melt-quenched amorphous (HfO₂)₀.₅₄₂(SiO₂)₀.₃₂₈(Nb₂O₅)₀.₁₃ by ML-r2SCAN+rVV10 (remark: a learned potential made the glass) → elastic modulus 95 GPa
NaTaO₃–SrZrO₃ heterointerface, strained to Ba₀.₅Ca₀.₅TiO₃ (001) by an ML model of a dielectric-dependent hybrid+SOC (remark: this method failed a lab check) → VBO (NaTaO₃ − SrZrO₃) 0.17 eV
Hg0.4375Cd0.5625S/In0.1875Al0.8125As0.4375Sb0.5625 on Al0.75Ga0.25Sb(001) by ML-HSE06+SOC (remark: this method failed a lab check) → VBO (Hg₀.₄₃₇₅Cd₀.₅₆₂₅S − In₀.₁₈₇₅Al₀.₈₁₂₅As₀.₄₃₇₅Sb₀.₅₆₂₅) -0.89 eV
cubic NiAl(110) on trigonal CaCd₂P₂(101̄1), lattice match 3 by ML-r2SCAN+rVV10 with HSE06 band edges (remark: this method failed a lab check) → Schottky barrier Φn 0.83 eV
amorphous Si71Ti29 oxynitride with 57% N by ML-r2SCAN+rVV10 (remark: a learned potential made the glass) → density ρ 3.15 g/cm3
InO in No. 160 by an ML model of an optimally tuned hybrid with spin-orbit coupling → estimated band-gap energy 1.53 eV
ordered Mg₀.₅Zn₀.₅Se in No. 38 by ML-r2SCAN+rVV10 → bulk elastic modulus 53 GPa
In₀.₃₇₅Al₀.₁₂₅Ga₀.₅P–In₀.₀₆₂₅Al₀.₂₅Ga₀.₆₈₇₅P heterointerface, strained to GaAs (001) by ML-HSE06+SOC (remark: this method failed a lab check) → CBO (In₀.₀₆₂₅Al₀.₂₅Ga₀.₆₈₇₅P − In₀.₃₇₅Al₀.₁₂₅Ga₀.₅P) -0.26 eV
Cu2As3Sb in P21, (001) surface by ML-RPBE → E_ads(H) from RPBE 0.04 eV
Fe₂O₈Si₃ in No. 12, (311) slab by ML-r2SCAN meta-GGA → surface formation energy 0.85 J/m²
P-421m BaS3(001) on P21/m V2O5(001), fit 2 by ML-r2SCAN+rVV10 (remark: this method failed a lab check) → work of separation (WoS) 0.39 J/m²
K₄O₄Ta in No. 114 by ML-r2SCAN meta-GGA → ΔEf -2.09 eV per atom
amorphous SiO₂/HfO₂ stack with an oxide layer whose cations are 75% scandium and 25% germanium by ML-r2SCAN meta-GGA (remark: a learned potential made the glass; this method failed a lab check; the HfO2 is largely crystalline) → shift in threshold voltage -0.119 V
R-3m Sr3P2O8(0001) on F-43m AlSb(110) by ML-r2SCAN+rVV10 with HSE06 band edges → VBO (Sr₃P₂O₈ − AlSb) -1.24 eV
rhombohedral LaAlO₃(011̄2)/tetragonal LuPO₄(100) interface by ML-r2SCAN+rVV10 with HSE06 band edges → VBO (LaAlO₃ − LuPO₄) 1.96 eV
AlHSnSr in No. 156, (112̄1) slab by ML-r2SCAN+rVV10 → VBM depth below vacuum 4.09 eV
B₃C₆V₂Y₇Zr₆ in No. 31 by ML-r2SCAN meta-GGA → plasma frequency 1.68 eV
MoSi₂(110) contact to single-layer phosphorene by ML-r2SCAN+rVV10 with HSE06 band edges (remark: this method failed a lab check) → Schottky barrier Φn 0.50 eV
ScPt on top of CdTe(110) by ML-r2SCAN meta-GGA → interfacial energy γ 0.26 J/m²
body-centered cubic Li(100)/anti-ThCr2Si2-type Gd₂BiO₂(103) interface by ML-r2SCAN+rVV10 (remark: this method failed a lab check) → work of separation (WoS) 1.32 J/m²
Fm-3m La(100) on F-43m AlSb(100), fit 2 by ML-r2SCAN+rVV10 with HSE06 band edges (remark: this method failed a lab check) → Schottky barrier Φn 0.69 eV
GeNiPtRh in No. 69 by ML-r2SCAN meta-GGA → estimated band-gap energy 0.00 eV
Ca₃Ge₂Si₂ in No. 57, (210) slab by ML-r2SCAN meta-GGA → surface formation energy 0.78 J/m²
RuB2 on SiGe(110) by ML-r2SCAN meta-GGA → interfacial energy γ 1.13 J/m²
VRh₃ on top of ZnS(110) by ML-r2SCAN meta-GGA → interfacial energy γ 1.12 J/m²
melt-quenched amorphous Y₀.₄₁Sc₀.₃₆Ga₀.₂₃O₁.₀₉₁N₀.₂₇₃ by an ML model of a learned potential → density ρ 4.51 g/cm3
Mo₃La/amorphous Al₂O₃ interface by ML-r2SCAN meta-GGA (remark: a learned potential made the glass) → unrelaxed interfacial separation energy per unit area 2.32 J/m²
Fe13Co26Ni9 in Pbcm, (100) surface by ML-r2SCAN meta-GGA → energy of oxygen adsorption with the regularized-restored SCAN (r²SCAN) functional -0.64 eV
AlBe₂F₈K in No. 166, (0001) slab by ML-r2SCAN meta-GGA → surface formation energy 0.37 J/m²
Br₂F₄Hg₂Nd in No. 7 by ML-r2SCAN+rVV10 → effective mass of electrons 0.91 m_0
F₆NiPb₂ in No. 138 by ML-r2SCAN+U → effective mass of electrons 1.08 m_0
Cs₂Ge₂Se₅ in No. 121 by ML-r2SCAN and r2SCAN+rVV10 → static dielectric constant 6.8